Output of a DFT surrogate

According to ML-r2SCAN shifted to the HSE06 gap, monoclinic NaScSiO4 (P2_1, No. 4) has a real refractive index (589 nm) of 1.72.
At the ML-r2SCAN+rVV10 with HSE06 band edges level, P4/nmm SrHCl(001) on F-43m ZnSe(100) shows a barrier height for electrons going from the substrate to the film of 1.22 eV.
At the ML-r2SCAN+rVV10 shifted to the HSE06 gap level, triclinic C9H11AtO3 (P-1, No. 2) shows an ideal solar cell efficiency η (thickness L = 0.5 μm, direct absorption) of 0.1 %.
According to ML-r2SCAN+rVV10, hexagonal indium osmium oxide (In2OsO5) (P6_3/mmc, No. 194) has a mass per unit volume of 8.30 g/cm^3.
At the ML-r2SCAN meta-GGA level, rhombohedral nickel aluminum chromium sulfide (Ni2AlCr3S8) (R-3m, No. 166) (300 K) shows a κ_lat (c axis) of 11.7 W/m·K.
At the ML-r2SCAN meta-GGA level, tetragonal ordered Ti2.5Hf0.5Sn (P-4m2, No. 115) shows a volume-normalised absorption cross-section of a small spherical particle in water over 700–1350 nm of 4.80 μm²/μm³.
According to ML-r2SCAN meta-GGA, tetragonal Sc5Fe4Rh intermetallic (P4/mmm, No. 123) has an elastic constant C66 of 40.0 GPa.
At the ML-r2SCAN meta-GGA level, tetragonal zirconium nickel antimonide (Zr4NiSb) (P4/mcc, No. 124) shows an interband contribution to ε2 at 0.75 eV of 53.